ML estimates for materials that may not exist:

ML-r2SCAN+rVV10 predicts that the NaCl(001)–Al(111) interface (remark: this method failed a lab check) has a work of interfacial separation per unit area of 0.23 J/m2. ML-r2SCAN+rVV10 gives the Y2Si2O7(110)–Al3Sc(111) interface (remark: this method failed a lab check) a work of interfacial separation per unit area of 0.95 J/m2. ML-r2SCAN+rVV10 gives RuAl(110) on SrMoO4(001) (scheelite structure) (remark: this method failed a lab check) a work of interfacial separation per unit area of 0.93 J/m2. ML-r2SCAN+rVV10 predicts that the Sn-ended CaSnO3(010)–Ce(001) interface (remark: this method failed a lab check) has a work of interfacial separation per unit area of 3.88 J/m2. ML-r2SCAN+rVV10 predicts that the LiYF4(112)–Bi(0001) interface (remark: this method failed a lab check) has a work of interfacial separation per unit area of 0.20 J/m2. ML-r2SCAN+rVV10 predicts that the ThO2(110)–Re(0001) interface (remark: this method failed a lab check) has a work of interfacial separation per unit area of 1.23 J/m2. ML-r2SCAN+rVV10 predicts that Li(110) on Zr-ended CaZrO3(010) (orthorhombic perovskite structure) (remark: this method failed a lab check) has a work of interfacial separation per unit area of 1.27 J/m2. ML-r2SCAN+rVV10 gives the Mo2B(101)–Zn(0001) interface (remark: this method failed a lab check) a work of interfacial separation per unit area of 3.14 J/m2. ML-r2SCAN+rVV10 gives Sn(100) on Ti-ended Ti3AlC2(0001) (312 MAX structure) (remark: this method failed a lab check) a work of interfacial separation per unit area of 3.36 J/m2. ML-r2SCAN+rVV10 predicts that Re(0001) on Ti-ended Ti2AlC(0001) (211 MAX structure) (remark: this method failed a lab check) has a work of interfacial separation per unit area of 5.46 J/m2. ML-r2SCAN+rVV10 gives AgMg(110) on YF3(001) (β-YF3 structure) (remark: this method failed a lab check) a work of interfacial separation per unit area of 0.86 J/m2. ML-r2SCAN+rVV10 gives the Mg2SiO4(100)–Cu3Au(111) interface (remark: this method failed a lab check) a work of interfacial separation per unit area of 0.91 J/m2. ML-r2SCAN+rVV10 gives the Ca-ended CaTiO3(010)–Ru(0001) interface (remark: this method failed a lab check) a work of interfacial separation per unit area of 1.14 J/m2. ML-r2SCAN+rVV10 gives the CaF2(110)–CoAl(110) interface (remark: this method failed a lab check) a work of interfacial separation per unit area of 0.53 J/m2. ML-r2SCAN+rVV10 gives the W-ended WC(0001)–Ti(0001) interface (remark: this method failed a lab check) a work of interfacial separation per unit area of 5.27 J/m2. ML-r2SCAN+rVV10 gives the PtCoO2(11−20)–CuZn(110) interface (remark: this method failed a lab check) a work of interfacial separation per unit area of 2.31 J/m2. ML-r2SCAN+rVV10 gives Pt(001) on TaN-ended Ta2N(11−21) (ε-Fe2N structure) (remark: this method failed a lab check) a work of interfacial separation per unit area of 5.19 J/m2. ML-r2SCAN+rVV10 predicts that the B-ended Ta2B(001)–Zn(0001) interface (remark: this method failed a lab check) has a work of interfacial separation per unit area of 2.46 J/m2. ML-r2SCAN+rVV10 gives the TaSi2(10−11)–Be(0001) interface (remark: this method failed a lab check) a work of interfacial separation per unit area of 2.79 J/m2. ML-r2SCAN+rVV10 predicts that the C-ended Ti3AlC(111)–CoAl(110) interface (remark: this method failed a lab check) has a work of interfacial separation per unit area of 4.35 J/m2. ML-r2SCAN+rVV10 gives Sn(100) on CuAlO2(01−12) (delafossite structure) (remark: this method failed a lab check) a work of interfacial separation per unit area of 0.65 J/m2. ML-r2SCAN+rVV10 gives the Nb2O5(100)–Au(001) interface (remark: this method failed a lab check) a work of interfacial separation per unit area of 0.65 J/m2. ML-r2SCAN+rVV10 gives the V2C(111)–Co(0001) interface (remark: this method failed a lab check) a work of interfacial separation per unit area of 3.85 J/m2. ML-r2SCAN+rVV10 predicts that NiAl(110) on BeO(11−20) (wurtzite structure) (remark: this method failed a lab check) has a work of interfacial separation per unit area of 0.58 J/m2.